Surrogate-model predictions

According to estimated r2SCAN+rVV10, cubic NaF(100) covered by cubic NaCl(100) has an interface separation energy of 0.24 J m-2.